Cs2PtCl6(111) covered by SrF2(111) by ML-r2SCAN+rVV10 (remark: this method failed a lab check) -> work of separation 0.26 J/m²